1. RbAgBr2(001) surface in Cmcm, from the bulk band edges: ML-HSE06 ionization potential 6.2 eV
2. Y2In/CdS(10-10) stack: ML-r2SCAN interface energy per unit area -2.8 J/m^2
3. junction between Sr0.5Ba0.5TiO3 and PbTi0.75Zr0.25O3, strained to PbSnO3 (001): an ML model of a dielectric-dependent hybrid + spin-orbit coupling (remark: this method failed a lab check) valence band offset ΔEv (positive if lower in the second layer) -0.6 eV
4. Y3LiGeSe7 in P6_3, Li antisite on the Y site (Li_Y): ML-HSE06 (remark: further charges may be stable) (-1/0) acceptor level above the valence band 0.4 eV
5. ScGaSb2 in P-4m2: ML-r2SCAN formation enthalpy -0.4 eV/atom
6. La3ScSn2Ge4 in I4/mmm: ML-r2SCAN Drude plasma energy ħΩ_p 3.5 eV
7. Mg3Al2As4 in P-3m1, Al monovacancy (V_Al): ML-r²SCAN+rVV10 with HSE06 band edges (remark: further charges may be stable) (-1/0) acceptor level above the valence band 0.0 eV
8. non-crystalline Ge21Se61Te18: ML-r2SCAN (remark: a learned potential made the glass) εs 11
9. Si3Ge covered by a-Zn0.8Si0.2O1.2: ML-r²SCAN with hybrid band edges (remark: a learned potential made the glass; this method failed a lab check) conduction band offset ΔEc (positive if lower in the semiconductor) 0.0 eV
10. ScNb4C4(310) surface in I4/m: ML-r2SCAN workfunction 3.7 eV
11. junction between KNbO3 and LaLu0.75Al0.25O3, strained to SrTiO3 (001): an ML model of a dielectric-dependent hybrid + spin-orbit coupling (remark: this method failed a lab check) valence band offset ΔEv (positive if lower in the second layer) -0.6 eV
12. amorphous La39Se34In16Ta11 oxide: ML-HSE06 (remark: a learned potential made the glass) predicted electronic gap counting tail states 4.6 eV